ML estimates for materials that may not exist (not simulated directly).

ML-r2SCAN with HSE06's shift predicts that glassy Al-Ge-Sb (36 at.% Ge and 24 at.% Sb, balance Al) (remark: a learned potential made the glass; this method failed a lab check) has a predicted E_Tauc of 1.04 eV.
ML-r2SCAN with HSE06's shift predicts that amorphous Si73La11P9Ca7 oxide (remark: a learned potential made the glass; this method failed a lab check) has a predicted E_Tauc of 6.74 eV.
ML-r2SCAN with HSE06's shift predicts that amorphous W93Ta5Zr2 oxide (remark: a learned potential made the glass; this method failed a lab check) has a predicted E_Tauc of 3.94 eV.
ML-r2SCAN with HSE06's shift gives glassy SiTaON (34.9 at.% Si, 5.2 at.% Ta, 14.4 at.% O and 45.6 at.% N) (remark: a learned potential made the glass; this method failed a lab check) a predicted E_Tauc of 3.60 eV.
ML-r2SCAN with HSE06's shift gives glassy SiWCaYON (22.5 at.% Si, 6.2 at.% W, 3.5 at.% Ca, 2.4 at.% Y, 54.2 at.% O and 11.1 at.% N) (remark: a learned potential made the glass; this method failed a lab check) a predicted E_Tauc of 4.20 eV.
ML-r2SCAN with HSE06's shift gives glassy tellurium magnesium aluminum oxide (Te0.64Mg0.27Al0.09O1.685) (remark: a learned potential made the glass; this method failed a lab check) a predicted E_Tauc of 3.80 eV.
ML-r2SCAN with HSE06's shift predicts that glassy tantalum bismuth aluminum oxide (Ta0.62Bi0.27Al0.11O2.12) (remark: a learned potential made the glass; this method failed a lab check) has a predicted E_Tauc of 4.34 eV.
ML-r2SCAN with HSE06's shift gives glassy As-S-Ge (43 at.% S and 10 at.% Ge, balance As) (remark: a learned potential made the glass; this method failed a lab check) a predicted E_Tauc of 1.70 eV.
ML-r2SCAN with HSE06's shift predicts that amorphous Ta68Ti32 oxide (remark: a learned potential made the glass; this method failed a lab check) has a predicted E_Tauc of 4.34 eV.
ML-r2SCAN with HSE06's shift predicts that amorphous Al62Si38 oxynitride with 6% N (remark: a learned potential made the glass; this method failed a lab check) has a predicted E_Tauc of 5.88 eV.
ML-r2SCAN with HSE06's shift gives glassy tantalum niobium bismuth oxide (Ta0.56Nb0.26Bi0.18O2.32) (remark: a learned potential made the glass; this method failed a lab check) a predicted E_Tauc of 4.22 eV.
ML-r2SCAN with HSE06's shift predicts that glassy tantalum zirconium oxide (Ta0.55Zr0.45O2.275) (remark: a learned potential made the glass; this method failed a lab check) has a predicted E_Tauc of 4.77 eV.
ML-r2SCAN with HSE06's shift gives glassy Sb-S-Se (32 at.% S and 28 at.% Se, balance Sb) (remark: a learned potential made the glass; this method failed a lab check) a predicted E_Tauc of 1.58 eV.
ML-r2SCAN with HSE06's shift predicts that glassy SiLaBON (25.7 at.% Si, 10.1 at.% La, 4.4 at.% B, 32.9 at.% O and 26.9 at.% N) (remark: a learned potential made the glass; this method failed a lab check) has a predicted E_Tauc of 4.65 eV.
ML-r2SCAN with HSE06's shift gives glassy La-Se-Ga-Lu (28 at.% Se, 16 at.% Ga and 3 at.% Lu, balance La) (remark: a learned potential made the glass; this method failed a lab check) a predicted E_Tauc of 2.24 eV.
ML-r2SCAN with HSE06's shift predicts that glassy zinc germanium oxide (Zn0.63Ge0.37O1.37) (remark: a learned potential made the glass; this method failed a lab check) has a predicted E_Tauc of 3.04 eV.